Surrogate-model predictions

Crystal & Space group & Case & Functional & Remark & Result \\
\hline
α-Al2O3 & R-3c & nearest-neighbor pair of substitutional Sn on the Al sublattice and a F_O substitution & ML-predicted HSE06 & shallow levels aren't counted & ε(+2/0) measured down from the conduction band edge 3.27 eV \\
InGaAs2 & P-4m2 & Pt_i [+1], ordered zinc-blende & surrogate r2SCAN & - & migration barrier 0.44 eV \\
4H-SiC & - & 1NN complex of the Li_i defect with a single Ni atom replacing Si & ML-HSE06 & - & pair binding energy at total charge +1 0.55 eV \\
zinc-blende GaAs & F-43m & one N atom in an interstitial position directly beside a single Si atom replacing As & ML-estimated HSE06 & - & defect-pair binding energy for Si_As(-1) + N_i(+1) → Si_As–N_i(0) 1.05 eV \\
litharge-type SnO & - & Mn_i interstitial beside substitutional Ba on the Sn sublattice & ML-estimated HSE06 & - & stabilization energy of the pair in Ba_Sn(0) + Mn_i(+2) → Ba_Sn–Mn_i(+2) 0.05 eV \\
ZnO & - & Ge on Zn moving with a neighbouring V_Zn in the 0 charge state, wurtzite & estimated r2SCAN & - & hopping barrier for long-range diffusion 1.89 eV \\
diamond cubic silicon & Fd-3m & complex formed by a Na interstitial and a vanadium interstitial & estimated HSE & - & Eb for (Na(i)-vanadium(i))[+1] formed from Na(i)[+1] + vanadium(i)[0] (> 0 is attractive) 0.34 eV \\
alpha-quartz GeO2 & P3121 & substitutional sodium on the germanium sublattice next to a hydrogen interstitial & ML-estimated HSE06 & shallow levels aren't counted & ε(-1/-2) referenced to the valence band edge 2.69 eV \\
zinc-blende ZnSe & F-43m & N_Se-Cu_i complex & ML-predicted HSE06 & - & binding energy for all-neutral constituents 3.33 eV \\
diamond-cubic germanium & - & substitutional Zr neighboring the vanadium interstitial & ML-predicted HSE06 hybrid DFT & shallow levels aren't counted & (+2/+1) defect level above the top of the valence band 0.23 eV \\
zircon, ZrSiO4 & - & P at a site normally held by Si as a nearest neighbour of one Hf atom in place of a host Si atom & estimated HSE06 & - & binding energy of the +1 complex 0.13 eV \\
bixbyite In2O3 & - & B on In's site next to N on O's site & ML-HSE06 & - & binding energy at E_F = mid-gap 2.04 eV \\